| compound | symmetry | case | theory | remark | result |
|---|---|---|---|---|---|
| amorphous Ga0.8Ca0.2O1.4 on GaAs | - | - | ML-r2SCAN with hybrid band edges | a learned potential made the glass; this method failed a lab check | conduction band offset (CBO, the insulator relative to the semiconductor) 0.31 eV |
| amorphous Co69P31 | - | - | ML-r2SCAN meta-GGA | a learned potential made the glass | formation energy per atom (E_form) -0.23 eV atom⁻¹ |
| β-Al0.25In0.25Ga1.5O3/β-Al1.5Ga0.5O3 on β-Al0.25In0.25Ga1.5O3(001) | - | - | an ML model of a dielectric-dependent hybrid+SOC | this method failed a lab check | conduction band lineup (second layer measured from the first layer) 1.18 eV |
| YSb3S6 | Pmn2_1, No. 31 | - | ML-r2SCAN meta-GGA | - | hole effective mass mp* 1.32 m₀ |
| RbLa(SO4)F2 | Pna2_1, No. 33 | - | ML-r2SCAN meta-GGA | without LO-TO splitting | highest-frequency Γ mode without LO–TO splitting 1187 cm-1 |
| Ba7MgSe4S4 | P21/m | - | ML-r2SCAN and r2SCAN+rVV10 | - | high-frequency dielectric constant 4.68 |
| Sc4GeAsSe2 | P2/m, No. 10 | - | ML-r2SCAN meta-GGA | - | shear modulus 58 GPa |
| Pd2Ge5 | C2/c, No. 15 | (1 0 0) facet | ML-DFT-LDA | - | work function Φ 4.72 eV |
| 56HfO2-24SiO2-11TiO2-9ZrO2 glass (mol%) | - | - | ML-r2SCAN with HSE06's shift | a learned potential made the glass; this method failed a lab check | estimated Tauc-plot optical bandgap 4.45 eV |
| Ni2ZnSi2O7 | P-42_1m, No. 113 | Va_{O}^{0}, O-rich | ML-r2SCAN meta-GGA | - | defect formation enthalpy ΔHf 4.96 eV |
| Ta0.86Al0.14O1.357N0.668 glass | - | - | ML-r2SCAN meta-GGA | a learned potential made the glass | static dielectric constant ε0 21.4 |
| BaGa2GeTe5 | I-4 | - | ML-r2SCAN meta-GGA | - | high-frequency dielectric constant 9.8 |
| VO(PO4) | P2_1/c, No. 14 | Va_{P}^{0}, P-rich | ML-r2SCAN meta-GGA | - | defect formation enthalpy ΔHf 11.98 eV |
| CuScSe2 | P3m1 | - | ML-r2SCAN+rVV10 | - | estimated band-gap energy 0.87 eV |
| Zn3Bi2S6 | R3 | - | ML-HSE06 hybrid DFT | - | high-frequency dielectric constant 6.55 |
| 26.6Al2O3-40.5ZrO2-32.9HfO2 glass (mol%) | - | - | ML-r2SCAN+rVV10 | a learned potential made the glass | elastic modulus (E) 147 GPa |
| Fdd2 Sr3P4(110) on F-43m GaAs(100) | - | - | ML-r2SCAN+rVV10 | this method failed a lab check | interface separation energy 1.02 J m⁻² |
| C12H14N4Se4 | P-1, No. 2 | - | ML-r2SCAN+rVV10 | - | conduction-band effective mass 2.64 m₀ |
| amorphous K23Se77 | - | - | ML-r2SCAN+rVV10 | a learned potential made the glass | formation energy per atom (E_form) -0.26 eV atom⁻¹ |
| Cs2Mg25Te26 | P-4m2, No. 115 | - | ML-r2SCAN+rVV10 | - | conduction-band effective mass 0.30 m₀ |
| 64.2TiO2-16Bi2O3-7.4Ta2O5-12.3HfO2 glass (mol%) | - | - | ML-r2SCAN with HSE06's shift | a learned potential made the glass; this method failed a lab check | estimated Tauc-plot optical bandgap 3.84 eV |
| Co7NiFe16 | Fm-3m, No. 225 | diffusion of interstitial Fe, path: the easiest | ML-r2SCAN on a learned potential's paths | - | migration energy ΔEm 0.41 eV |
| Cs2LiPO4 | F-43m | (110) surface | ML-RPBE | - | E_ads of OH (RPBE) 1.19 eV |
| 59.3SiO2-16.3Y2O3-24.4MgO glass (mol%) | - | - | ML-HSE06 hybrid DFT | a learned potential made the glass | estimated bandgap with tail states 5.64 eV |